Surrogate-model predictions

## TiSe (101̄0) on top of ZrGe (001)
surrogate r2SCAN+rVV10 results
interface separation energy: 1.25 J/m2

## P4/mmm BaNb4O6(001) on P63/mmc Sc2O2S(0001)
surrogate r2SCAN+rVV10 results
remark: this method failed a lab check: work of separation
interface separation energy: 1.27 J/m2

## Fm-3m Pt(111) on C2/m Nb2Se(100)
surrogate r2SCAN+rVV10 results
interface separation energy: 3.26 J/m2

## MnPt (101) on top of ScSi (010)
surrogate r2SCAN+rVV10 results
interface separation energy: 2.78 J/m2

## Na (110) on top of Sn-terminated orthorhombic perovskite-structured SrSnO₃ (010)
surrogate r2SCAN+rVV10 results
remark: this method failed a lab check: a work of adhesion's change between two substrates
work of interfacial separation per unit area: 1.83 J/m2

## PdCoO₂ (011̄2) on top of CaMg₂Bi₂ (0001)
surrogate r2SCAN+rVV10 results
remark: this method failed a lab check: work of separation
interface separation energy: 1.4 J/m2

## ZrRu (110) on top of Na₂O (110)
surrogate r2SCAN+rVV10 results
remark: this method failed a lab check: work of separation
interface separation energy: 1.87 J/m2

## Nb₃Sn (100) on top of CaHCl (001)
surrogate r2SCAN+rVV10 results
remark: this method failed a lab check: work of separation
interface separation energy: 0.47 J/m2

## β-W (100) on top of ScNbO₄ (110)
surrogate r2SCAN+rVV10 results
remark: this method failed a lab check: work of separation
interface separation energy: 2.4 J/m2

## Pa (101) on top of AlN (112̄0)
surrogate r2SCAN+rVV10 results
remark: this method failed a lab check: work of separation
interface separation energy: 3.13 J/m2

## K₃OI (100) on top of PbTe (100)
surrogate r2SCAN+rVV10 results
interface separation energy: 0.81 J/m2

## CuInS₂ (101) on top of NaErS₂ (0001)
surrogate r2SCAN+rVV10 results
interface separation energy: 0.37 J/m2

## Fe₃Al (100) on top of V (100)
surrogate r2SCAN+rVV10 results
interface separation energy: 6.09 J/m2

## P42/nmc Nb4O5(100) on P21/m MoTe2(001)
surrogate r2SCAN+rVV10 results
interface separation energy: 1.08 J/m2

## Hf (101̄0) on top of AuI (001)
surrogate r2SCAN+rVV10 results
remark: this method failed a lab check: work of separation
interface separation energy: 1.58 J/m2

## P6/mmm YGa2(11-20) on Fm-3m Li2O(111)
surrogate r2SCAN+rVV10 results
remark: this method failed a lab check: work of separation
interface separation energy: 0.69 J/m2